monoclinic CaI2·2H2O [C2/m] by ML-HSE06 hybrid DFT → estimated band gap 5.06 eV
a-ZrO2–Nb3Ru interface by ML-r2SCAN meta-GGA (remark: a learned potential made the glass; this method failed a lab check) → effective work function 3.94 eV
tetragonal MnI2Cl8 [P42/n] by ML-r2SCAN+U+rVV10 → energy of formation -0.61 eV per atom
LaIr5 on GaP(001) by ML-r2SCAN meta-GGA → interface energy -0.59 J/m²
I41/amd Sn(110) on P213 PdGa(100) by ML-r2SCAN+rVV10 (remark: this method failed a lab check) → work of separation 1.67 J/m²
monoclinic CaMoO3(SeO3) [P21/c], (011) surface plane, from the bulk band edges by ML-r2SCAN meta-GGA → ionization potential 7.27 eV
mercury in cobalt at 600 K by ML-r2SCAN meta-GGA → free energy of segregation to grain boundaries -0.71 eV
trigonal Sr2Mo7Ga [P-3m1] by ML-r2SCAN meta-GGA → bulk modulus 87 GPa
cubic PbS(110)/rhombohedral GaF3(01-12) by ML-r2SCAN+rVV10 (remark: this method failed a lab check) → work of separation 0.43 J/m²
Na3LiW2V4Se8 [P-1] by ML-r2SCAN meta-GGA → bulk modulus 50.5 GPa
P-3m1 Ti2O(0001) on I4/mmm TiAl3(112), fit 2 by ML-r2SCAN+rVV10 (remark: this method failed a lab check) → work of separation 3.94 J/m²
monoclinic SrNd2IrO6 (11-2) surface [P21/c] by ML-r2SCAN meta-GGA → surface energy 1.14 J/m²
cubic MgTe2(110)/orthorhombic CdP2(100) heterostructure by ML-r2SCAN+rVV10 with HSE06 band edges → valence offset (film less substrate) -0.10 eV
amorphous Si–Sb–Te–Se–S (8 at.% Si, 11 at.% Sb, 32 at.% Te, 11 at.% Se and 38 at.% S) by ML-r2SCAN+D3 (remark: a learned potential made the glass) → formation energy -0.18 eV/atom
a-Al0.5Hf0.5O1.07N0.46 gate dielectric on GaN by ML-r2SCAN with hybrid band edges (remark: a learned potential made the glass; this method failed a lab check) → electron barrier 1.51 eV
tetragonal KFeSe2 [I41/amd], absolute temperature 300 K by ML-r2SCAN+U → isotopically pure lattice thermal conductivity 1.21 W/(m K)
tetragonal barium peroxide [I4/mmm], F at the O position (F_O) by ML-HSE06 hybrid DFT (remark: further charges may be stable) → transition level above valence band (+1/0) 0.91 eV
rhombohedral Ca2PI(0001)/tetragonal InGaAs2(112) [zincblende (110)] by ML-r2SCAN+rVV10 (remark: this method failed a lab check) → work of separation 0.20 J/m²
orthorhombic MgGeN2(100)/cubic CaS(100) heterostructure by ML-r2SCAN+rVV10 with HSE06 band edges → valence offset (film less substrate) -0.18 eV
amorphous Mg–Sn–Se (18 at.% Mg, 7 at.% Sn and 75 at.% Se) by ML-r2SCAN+rVV10 (remark: a learned potential made the glass) → density 4.35 g/cm³
amorphous hafnium zirconium titanium oxide (Hf0.43Zr0.32Ti0.25O2) by ML-r2SCAN with HSE06's shift (remark: a learned potential made the glass; this method failed a lab check) → estimated Tauc gap 4.36 eV
tetragonal Ba2CoWO8 [I-4], neutral O vacancy (V_O), O-rich limit by ML-r2SCAN meta-GGA → defect formation energy 0.69 eV
Y3Au3Sn4 [I-43d], at 300 K by ML-r2SCAN+rVV10 → isotopically pure lattice thermal conductivity 1.61 W/(m K)
orthorhombic CaZnAg6Ru2O13 (012) surface [Pmmm] by ML-r2SCAN meta-GGA → adsorption energy of O by r2SCAN 2.46 eV
trigonal Hf3Th2Ta3ZnRu4 (11-20) surface [P3m1] by ML-r2SCAN meta-GGA → work function 3.87 eV
tetragonal SrZnPF (102) surface [P4/nmm], from the bulk band edges by ML-HSE06 hybrid DFT → ionization potential 4.03 eV
a-Ge0.6Pr0.4O1.8 gate dielectric on Si by ML-r2SCAN with hybrid band edges (remark: a learned potential made the glass; this method failed a lab check; 4f levels left out) → electron barrier 1.10 eV
CdTe/AlSb interface, coherently strained to (110)-oriented ZnTe by ML-HSE06 + SOC (remark: this method failed a lab check) → hole barrier from the first layer into the second -0.19 eV
orthorhombic Li5AsS4Cl2 [Amm2] by ML-r2SCAN+rVV10 → energy of formation -1.30 eV per atom
orthorhombic La4Ir3Ge [Pmm2] by ML-r2SCAN meta-GGA → shear modulus 18.8 GPa
orthorhombic Cd4ZnS5 [Cmc21] by ML-r2SCAN meta-GGA → mean electron mass 0.174 electron masses
rhombohedral PdNi2Cu4 (0001) surface [R-3m] by ML-r2SCAN meta-GGA → adsorption energy of H by r2SCAN -0.34 eV